# Approximate values from a learned model (not simulated directly)

Formula  Symmetry  Case  Method  Remark  Result
cubic Hg3MgTe4  P-43m  zinc on the magnesium site  ML-r2SCAN+rVV10 with HSE06 band edges  further charges may be stable  ε(0/+) − E_v 0.0 eV
tetragonal Y5N4Zn  I4/mmm  -  ML-r²SCAN  -  plasma frequency 3.4 eV